# Estimates from a network trained on simulations for materials that may not exist (not calculations)

- orthorhombic Cr3C2(001) grown on tetragonal AlGaAs2(100) [zincblende (110)], coincidence cell 3: ML-r2SCAN+rVV10 (remark: this method failed a lab check) work of interfacial separation 2.53 J/m^2
- Im-3m W(110) on Pm-3m BaMoO3(110): ML-r2SCAN+rVV10 (remark: this method failed a lab check) work of interfacial separation 2.62 J/m^2
- rhombohedral Sb(0001) grown on tetragonal CdZnTe2(100) [zincblende (110)], coincidence cell 2: ML-r2SCAN+rVV10 (remark: this method failed a lab check) work of interfacial separation 0.24 J/m^2
- Immm Ti3B4(001) on F-43m InAs(100): ML-r2SCAN+rVV10 (remark: this method failed a lab check) work of interfacial separation 2.53 J/m^2
- P63/mmc AlTi4N3(0001) on Pmc21 AlGaN2(010) [wurtzite (10-10)]: ML-r2SCAN+rVV10 (remark: this method failed a lab check) work of interfacial separation 3.83 J/m^2
- CsCl-type SmRh(110) grown on hexagonal MoS2(0001): ML-r2SCAN+rVV10 (remark: this method failed a lab check) work of interfacial separation 1.23 J/m^2
- monoclinic Ni3Sn4(100) grown on L12 NbRh3(111): ML-r2SCAN+rVV10 (remark: this method failed a lab check) work of interfacial separation 3.52 J/m^2
- I4/mcm Co2B(110) on R-3c Ga2O3(0001): ML-r2SCAN+rVV10 (remark: this method failed a lab check) work of interfacial separation 2.11 J/m^2
- F-43m NiMnSb(110) on P-4m2 InGaP2(100) [zincblende (110)]: ML-r2SCAN+rVV10 (remark: this method failed a lab check) work of interfacial separation 1.93 J/m^2
- hexagonal Zr5Al3C(10-10) grown on trigonal La2O3(0001), coincidence cell 2: ML-r2SCAN+rVV10 (remark: this method failed a lab check) work of interfacial separation 1.46 J/m^2
- C15 YNi2(100) grown on monoclinic V2O5(001): ML-r2SCAN+rVV10 (remark: this method failed a lab check) work of interfacial separation 4.62 J/m^2
- tetragonal Pb2ZrTiO6(110) [perovskite (100)] grown on cubic SrTiO3(100): ML-r2SCAN+rVV10 (remark: this method failed a lab check) work of interfacial separation 2.61 J/m^2
- P6/mmm TaB2(10-11) on P63/mmc Mg(0001): ML-r2SCAN+rVV10 (remark: this method failed a lab check) work of interfacial separation 1.92 J/m^2
- trigonal Ni2In3(10-10) grown on fcc Co(100): ML-r2SCAN+rVV10 (remark: this method failed a lab check) work of interfacial separation 3.01 J/m^2
- cubic NiAl(110) grown on rock-salt NdS(100): ML-r2SCAN+rVV10 (remark: this method failed a lab check) work of interfacial separation 1.63 J/m^2
- cubic YP(100) grown on rock-salt NdP(100): ML-r2SCAN+rVV10 (remark: this method failed a lab check) work of interfacial separation 1.23 J/m^2
- P63/mmc Co(0001) on P-3m1 HfS2(0001): ML-r2SCAN+rVV10 (remark: this method failed a lab check) work of interfacial separation 1.10 J/m^2
- rhombohedral RbTbS2(0001) grown on anti-PbCl2-type Cs2S(100): ML-r2SCAN+rVV10 (remark: this method failed a lab check) work of interfacial separation 0.83 J/m^2
- Pcca BiGaO3(001) on I41/a BaAu2O4(100): ML-r2SCAN+rVV10 (remark: this method failed a lab check) work of interfacial separation 1.75 J/m^2
- marcasite-type CuSe2(010) grown on L12 ThRh3(111): ML-r2SCAN+rVV10 (remark: this method failed a lab check) work of interfacial separation 2.73 J/m^2
- cubic NaBr(100) grown on rhombohedral Bi2GeTe4(0001): ML-r2SCAN+rVV10 (remark: this method failed a lab check) work of interfacial separation 0.21 J/m^2
- Fm-3m Rh2P(100) on Pnma TiSi(110): ML-r2SCAN+rVV10 (remark: this method failed a lab check) work of interfacial separation 4.67 J/m^2
- P-AuBr(001) grown on cubic Ge(100): ML-r2SCAN+rVV10 (remark: this method failed a lab check) work of interfacial separation 0.33 J/m^2
- Pnma Sb2Se3(100) on Pnma YCuS2(100): ML-r2SCAN+rVV10 (remark: this method failed a lab check) work of interfacial separation 0.38 J/m^2
- Pm-3m LaPb3(100) on Fm-3m PbSe(100): ML-r2SCAN+rVV10 (remark: this method failed a lab check) work of interfacial separation 0.99 J/m^2
- cubic GaP(110) grown on cubic BaS(100): ML-r2SCAN+rVV10 (remark: this method failed a lab check) work of interfacial separation 0.40 J/m^2
- Pm-3m Fe4N(110) on P21/m MoTe2(001): ML-r2SCAN+rVV10 (remark: this method failed a lab check) work of interfacial separation 1.60 J/m^2
- orthorhombic AgCuS(110) grown on rhombohedral BaTiO3(11-20): ML-r2SCAN+rVV10 (remark: this method failed a lab check) work of interfacial separation 0.78 J/m^2
- trigonal SiTe2(0001) grown on orthorhombic AlGaN2(010) [wurtzite (10-10)], coincidence cell 2: ML-r2SCAN+rVV10 (remark: this method failed a lab check) work of interfacial separation 0.54 J/m^2
- hexagonal Zr(0001) grown on hexagonal CrSb(10-10): ML-r2SCAN+rVV10 (remark: this method failed a lab check) work of interfacial separation 2.85 J/m^2
- P212121 BaSiO3(001) on P4/mmm TiAl(101): ML-r2SCAN+rVV10 (remark: this method failed a lab check) work of interfacial separation 1.11 J/m^2
- orthorhombic Nb3B4(101) grown on rhombohedral Al2O3(0001): ML-r2SCAN+rVV10 (remark: this method failed a lab check) work of interfacial separation 1.95 J/m^2